Every entry in this file is a machine-learned estimate of what the listed functional would return, not a calculated or measured result. Some random noise has been added.

In this work, the pairing energy (isolated neutral defects minus neutral pair, positive if bound) for a complex of a single arsenic atom replacing Mo and a single cadmium atom replacing Te at nearest-neighbour separation in single-layer MoTe₂ at the ML-estimated hybrid DFT (HSE06) level is 1.5 eV.
Result for substitutional selenium on the Si site at the junction of TiAl and Si(001) (remark: an idealized interface), ML-estimated DFT (r2SCAN) level, bulk-to-interface transfer energy (dopant energy at the best interface site minus that in the semiconductor): about -2.0 eV.
ML-estimated hybrid DFT (HSE06) predicts the complex binding energy (> 0 is attractive) for neutral pair from neutral constituents for the (W(i)–Zn(i)) defect complex in zinc-blende Si0.5Ge0.5 (#216, an ordered alloy) to be 1.02 eV.
The ML-estimated hybrid DFT (HSE06) prediction for the E_b for neutral defects (> 0 is attractive) of a vacancy of Ga next to Ru on In's site in CuAu-I ordered InGaAs2 (P-4m2, an ordered alloy) is 0.20 eV.
What does ML-estimated DFT (r2SCAN) give for the segregation energy (minimum dopant energy over interface sites minus its energy within the semiconductor) of the fluorine interstitial placed at the Zn-on-Si(111) interface (remark: an idealized interface)? -0.8 eV.
The short answer is that the ML-estimated DFT (r2SCAN) best-site segregation energy for the B_i defect at the Si(111) face beneath a layer of HfGe (remark: an idealized interface) is -3.5 eV.
For an interface between RhGe and Si(001) containing a single selenium atom replacing Si (remark: an idealized interface), the ML-estimated DFT (r2SCAN) segregation energy (dopant energy at the best interface site minus that inside the semiconductor) is about -2.2 eV.
Using ML-estimated hybrid DFT (HSE06), we find that the binding energy Eb for neutral pair from neutral constituents (energy released on pairing) for a H interstitial paired with Sc at the Ge position in α-quartz germanium dioxide (P3121, no. 152) is about 4.5 eV.
What does ML-estimated hybrid DFT (HSE06) give for the pairwise binding energy of one lithium atom in place of a host Mo atom directly beside substitutional fluorine on the S site in single-layer MoS₂ (remark: all defects neutral)? 2.7 eV.
In this work, the relaxed work of separation for Ta₂B(101) coated with Ag(001), with 9.2 chlorine atoms per square nanometre at the boundary (remark: this method has passed no lab check, and failed one on pairs that react) at the ML-estimated r²SCAN+rVV10 level is 0.6 J/m2.
When the Sn(100)/Hf-terminated HfB₂(0001) junction incorporating a sheet density of 1.3e15 sulfur atoms per cm² (remark: this method has passed no lab check, and failed one on pairs that react) is treated with ML-estimated r²SCAN+rVV10, the work of adhesion (energy per area to part the interface into relaxed surfaces, leaving the impurity where the energy is lower) is 0.60 J/m2.
Method: ML-estimated hybrid DFT (HSE06); property: binding energy (positive if they attract) (between neutral defects); structure: a complex of a platinum interstitial defect and platinum on a lattice site (Pt_{i}–Pt_{Si}) in diamond cubic Si (No. 227); value: 1.6 eV.
Density functional theory with ML-estimated hybrid DFT (HSE06) puts the binding energy (positive if they attract) (between neutral defects) for O on Si's site next to interstitial F in zinc-blende SiGe (F-43m, an ordered alloy) at 2.0 eV.
Density functional theory with ML-estimated hybrid DFT (HSE06) puts the neutral-state binding energy for a complex of rhenium substituting for Te and one hydrogen atom adsorbed on the sheet at nearest-neighbour separation in single-layer MoTe₂ at 2.5 eV.
For reference, the ML-estimated hybrid DFT (HSE06) pairing energy for neutral pair from neutral constituents (isolated defects minus complex) for a vacancy of Zr next to Ca on Hf's site in HfZrO4 (Pc, an ordered alloy) is 0.3 eV.
What does ML-estimated hybrid DFT (HSE06) give for the binding energy of the complex (isolated defects minus complex) for neutral defects of a vacancy of Al next to interstitial Cu in α-Al2O3 (R-3c)? 10.4 eV.
